At the ML-DFT (r2SCAN) level, the (311) face of L21 TbCu₂In shows a work function of 3.5 eV.